GeRuO2F4 [P2_1] by ML-r²SCAN → mean electron mass 8 electron masses
RaIn2P2 [P63/mmc] by ML-r²SCAN+rVV10, without spin-orbit coupling, over all directions → mean electron mass 0.10 electron masses
C16H32Cl2Ga2N2S2 [P-1] by ML-r²SCAN+rVV10 → mean electron mass 5 electron masses
rhombohedral CaUO4 by ML-r²SCAN → mean electron mass 5 electron masses
Tl3CuO2 [P4_12_12] by ML-r²SCAN+U → mean electron mass 0.5 electron masses
TlNa2AlF6 [R-3] by ML-r²SCAN → mean electron mass 1.0 electron masses
Al5Ga3TeAs2Se6 [P31m] by ML-r²SCAN+rVV10 → mean electron mass 0.4 electron masses
P2KPtS2 [Pnnm] by ML-r²SCAN+rVV10 → mean electron mass 0.8 electron masses
Co7NiTe8Br32 [P-42c] by ML-r²SCAN+U+rVV10 → mean electron mass 12 electron masses
Pr2NiO4 [Cmce] by ML-r²SCAN → mean electron mass 0.8 electron masses
C6H12BaO12S2 [P-1] by ML-r²SCAN+rVV10 → mean electron mass 9 electron masses
Rb3Na6Ta3Be6Zn2Se20 [I-42m] by ML-r²SCAN+rVV10 → mean electron mass 1.8 electron masses
Ac2SbH2I [P-3m1] by ML-r²SCAN → mean electron mass 0.4 electron masses
Si16H22N8O [C2] by ML-r²SCAN+rVV10 → mean electron mass 2.5 electron masses
ScNbNi2Sn2 [R3m] by ML-r²SCAN → mean electron mass 0.8 electron masses
AcO(OH) [Fmm2] by ML-r²SCAN → mean electron mass 0.4 electron masses